Output of a DFT surrogate for real and hypothetical materials (not calculations):

With ML-r²SCAN, we obtain for Rh2Ni (C2/m) a Poisson coefficient of 0.300.
Calculations on BaAl4Co6Sn3 (P-31m) with ML-r²SCAN yield a reflectivity for light of wavelength 450 nm of 41.7 %.
Calculations on C6H14N8O4 (P2_1/c) with ML-r²SCAN yield a wavenumber of the highest-lying longitudinal polar phonon of 3605 cm⁻¹.
With ML-r²SCAN, we obtain for C22H38N2O6S2 (P-1) a wavenumber of the highest-lying longitudinal polar phonon of 3283 cm⁻¹.
With ML-r²SCAN, we obtain for Rh2HgK (F-43m) a ratio of absorption cross-section to particle volume for a small sphere suspended in water at wavelengths of 700 to 1350 nm of 5.14 μm²/μm³.
With ML-r²SCAN, we obtain for LaSrCaZn (P4mm) a best-axis ρλ of 27.7 ×10⁻¹⁶ Ω m².
Calculations on Nb3Tc2 (I4/mmm) with ML-r²SCAN yield an electronic DOS g(E_F) of 0.369 per eV per atom.
Calculations on weberite-type Na2MgGaF7 with ML-r²SCAN yield a magnetic moment per atom of 0.000 μB per atom.
Calculations on Sr3PbI2O3 (C2/m) (300 K) with ML-r²SCAN yield a coherence contribution to lattice thermal conductivity in percent of 9.4.
With ML-r²SCAN, we obtain for SrHfPt2As2 (P6_3/mmc) a crystallographic density D_x of 10.8 g/cm³.
Calculations on Y2ScLaAs4 (P2/m) with ML-r²SCAN yield a stiffness coefficient c13 of 54 GPa.
With ML-r2SCAN with HSE06's shift, we obtain for 47.1Bi2O3-52.9TiO2 glass (mol%) (remark: a learned potential made the glass; this method failed a lab check) a refractive index at 633 nm of 2.400.
Calculations on KSbS3 (Pnma) with ML-r2SCAN+rVV10 and r2SCAN yield a band strength A of the most intense IR absorption of 380 km/mol.
Calculations on Ca8Au2Sb (Cm) with ML-r²SCAN yield an interband part of Im ε(ω) at a photon energy of 1 eV of 30.1.
With ML-HSE06, we obtain for the point defect V_Mg in Ca2Mg2OF6 (Fd-3m) (remark: further charges may be stable) a (0/−) defect level below the bottom of the conduction band of 5.38 eV.
With ML-r²SCAN, we obtain for Ca2SnS4 (I-42m) an effective longitudinal optical phonon frequency of 32.3 meV.
With ML-r²SCAN, we obtain for CaNi2S4 (P21/m) a wavenumber of the highest-lying longitudinal polar phonon of 447 cm⁻¹.
Calculations on AgZnAsO4 (I-4) with ML-r²SCAN yield a stabilisation energy of the electron polaron of 83 meV.
With ML-r²SCAN, we obtain for Sc6TeO12 (R-3) a wavenumber of the highest-lying longitudinal polar phonon of 777 cm⁻¹.
With ML-r²SCAN, we obtain for V18Ga6P2C (P4/mmm) an interband part of Im ε(ω) at a photon energy of 2 eV of 27.5.
Calculations on GdTaO4 (C2/c) with ML-r²SCAN yield a maximum ω_LO(Γ) of 819 cm⁻¹.
With ML-r2SCAN+rVV10 shifted to the HSE06 gap, we obtain for C9H15CoNO7As2 (Cc) an optical absorption edge at 1 μm⁻¹ (direct transitions only) of 4.67 eV.
Calculations on ThPtZn (P-62m) with ML-r²SCAN yield a ratio of absorption cross-section to particle volume for a small sphere suspended in water at wavelengths of 700 to 1350 nm of 4.83 μm²/μm³.
With ML-r2SCAN+rVV10 and r2SCAN, we obtain for Sr3TaP3O (Pnma) a band strength A of the most intense IR absorption of 914 km/mol.